Learned estimates of DFT results for possibly hypothetical materials (not simulated directly)

orthorhombic CsNa11B2P2(PO4)4 (space group Imm2) / ML-r2SCAN+rVV10 / estimated band gap: 0.17 eV
tetragonal Hg2SnS4 (space group I-42m) / ML-optB86b-vdW / estimated band gap: 0.60 eV
monoclinic AgTi6V3NSe17 (space group Cm) / ML-r2SCAN / estimated band gap: 0.00 eV
orthorhombic Pd3SbTe (space group Pmc21) / ML-r2SCAN / estimated band gap: 0.00 eV
Er5Pt2Au (space group R3c) / ML-r2SCAN (remark: 4f levels left out) / estimated band gap: 0.00 eV
rhombohedral ZnNb2O4H (space group R-3m) / ML-r2SCAN / estimated band gap: 0.34 eV
monoclinic CaLaSi3Ag2Pd (space group Cm) / ML-r2SCAN / estimated band gap: 0.00 eV
Y6SnS4 (space group Cmcm) / ML-r2SCAN+rVV10 / estimated band gap: 0.00 eV
orthorhombic Sn3Cs3P3H16 (space group I212121) / ML-r2SCAN / estimated band gap: 3.02 eV
trigonal YMgScAlBiO7 (space group P3m1) / ML-r2SCAN / estimated band gap: 3.07 eV
cubic HfFeCuAl (space group F-43m) / ML-r2SCAN / estimated band gap: 0.00 eV
orthorhombic SmIr2B2 (space group Fddd) / ML-r2SCAN (remark: 4f levels left out) / estimated band gap: 0.00 eV
triclinic Si3H4S2F4 (space group P1) / ML-r2SCAN+rVV10 / estimated band gap: 5.19 eV
monoclinic Na2PdBr6 (space group P21/c) / ML-r2SCAN+rVV10 / estimated band gap: 1.05 eV
cubic HfMnSb (space group F-43m) / ML-r2SCAN / estimated band gap: 0.00 eV
tetragonal CeHo2Cu12Ag3 (space group P4/m) / ML-r2SCAN (remark: 4f levels left out) / estimated band gap: 0.00 eV
RbTaNb2O8 (space group C2/c) / ML-r2SCAN+rVV10 / estimated band gap: 3.70 eV
tetragonal PuIr4B4 (space group P42/n) / ML-r2SCAN / estimated band gap: 0.00 eV
rhombohedral CsInGe2Br6 (space group R3) / ML-r2SCAN+rVV10 / estimated band gap: 1.68 eV
Nd3RuO7 (space group Amm2) / ML-r2SCAN (remark: 4f levels left out) / estimated band gap: 1.21 eV
monoclinic LiWP2O7 (space group C2) / ML-r2SCAN+U / estimated band gap: 3.96 eV
hexagonal Zr2Al3Ge (space group P63/mmc) / ML-r2SCAN / estimated band gap: 0.00 eV
trigonal Li2PtH4 (space group P-3m1) / ML-r2SCAN / estimated band gap: 1.18 eV
monoclinic Na16Pt7CeH16F64 (space group C2/m) / ML-r2SCAN / estimated band gap: 0.51 eV